Estimates for ideal, clean interfaces

Task: estimate the estimated r2SCAN+rVV10 result for P21/c Co2Al9(001) on Fm-3m MgSe(100) (remark: this method failed a lab check: work of separation).
Answer: ideal work of separation (W_sep) 0.81 J m-2

Task: estimate the estimated r2SCAN+rVV10 result for the D88 Ti₅Si₃ (101̄0)/NaCl-type HoS (100) interface.
Answer: ideal work of separation (W_sep) 2.3 J m-2

Task: estimate the estimated r2SCAN+rVV10 result for the TiSi₂ (111) [Fddd]/hexagonal Mg (101̄1) interface.
Answer: ideal work of separation (W_sep) 1.6 J m-2

Task: estimate the estimated r2SCAN+rVV10 result for the Sr-terminated SrSnO₃ (010)/Al (001) interface (remark: this method failed a lab check: a work of adhesion's change between two substrates).
Answer: separation work 1.43 J m-2

Task: estimate the estimated r2SCAN+rVV10 result for the cubic Cu₃Au (100)/orthorhombic Y₃TaO₇ (010) interface (remark: this method failed a lab check: work of separation).
Answer: ideal work of separation (W_sep) 1.03 J m-2

Task: estimate the estimated r2SCAN+rVV10 result for the cubic Ca (100)/hexagonal Sc₅Ge₃ (101̄0) interface.
Answer: ideal work of separation (W_sep) 1.6 J m-2

Q: What does estimated r2SCAN+rVV10 give for Sb(0001) on GaN(10−10) (wurtzite structure) (remark: this method failed its lab check)?
A: The separation work is 0.58 J m-2.

Q: What does estimated r2SCAN+rVV10 give for P6/mmm ThNi2(0001) on P6/mmm YbSi2(11-20)?
A: The ideal work of separation (W_sep) is 3.66 J m-2.